Surrogate-model predictions

{"compound": "silicon", "system": "C occupying one Si site and a single Mn interstitial on neighbouring sites", "method": "ML-HSE06", "remark": "shallow levels aren't counted", "thermodynamic +2/+1 level above the valence band [eV]": 0.25}
{"compound": "β-Si3N4", "system": "one B atom in place of a host Si atom and substitutional Mn on the Si site on neighbouring sites", "method": "ML-estimated HSE06", "remark": "shallow levels aren't counted", "transition level above valence band (+1/0) [eV]": 0.24}
{"compound": "HfSiO4", "space_group": "I41/amd", "system": "arsenic at an oxygen site paired with boron replacing a silicon atom", "method": "ML-predicted HSE06", "remark": "shallow levels aren't counted", "E(+3/+2) − E_VBM [eV]": 1.69}
{"compound": "monoclinic HfO2", "system": "N on O's site next to Sn on Hf's site", "method": "estimated HSE06", "remark": "shallow levels aren't counted", "+5/+4 ionization level above the VBM [eV]": 0.57}
{"compound": "rhombohedral perovskite LaAlO3", "system": "N in place of one O atom next to a Cu_i interstitial", "method": "ML-HSE06", "remark": "shallow levels aren't counted", "transition level above valence band (0/-2) [eV]": 5.17}
{"compound": "wurtzite AlN", "system": "Zn on Al's site next to Zn on Al's site", "method": "ML-HSE06", "remark": "shallow levels aren't counted", "+1/0 level, VBM-referenced [eV]": 0.15}
{"compound": "β-Ga2O3", "system": "substitutional C on the Ga sublattice paired with substitutional S on the O sublattice", "method": "estimated HSE06", "remark": "shallow levels aren't counted", "(+5/+3) level measured from the valence band maximum [eV]": 1.14}
{"compound": "zinc-blende GaAs", "space_group": "F-43m", "system": "O_As substitutional defect as a nearest neighbour of Se on the As sublattice", "method": "surrogate HSE06", "remark": "shallow levels aren't counted", "ε(+2/0) − E_V [eV]": 0.54}
{"compound": "zinc-blende SiGe", "system": "Sb_Si substitution paired with a Sr_Ge substitution, an ordered alloy", "method": "ML-estimated HSE06", "remark": "shallow levels aren't counted", "transition level above valence band (0/-1) [eV]": 0.52}
{"compound": "α-Al2O3", "system": "Hf_Al-Y_Al pair", "method": "surrogate HSE06", "remark": "shallow levels aren't counted", "(-1/-2) level measured from the valence band maximum [eV]": 7.95}
{"compound": "wurtzite GaN", "system": "Li substituting for Ga next to a V_Ga vacancy", "method": "ML-HSE06", "remark": "shallow levels aren't counted", "transition level above valence band (0/-1) [eV]": 1.27}
{"compound": "wurtzite ZnO", "space_group": "P63mc", "system": "complex of substitutional Te on the O site and Na substituting for Zn at nearest-neighbour separation", "method": "estimated HSE06", "remark": "shallow levels aren't counted", "ε(0/-1) above the valence band maximum [eV]": 1.32}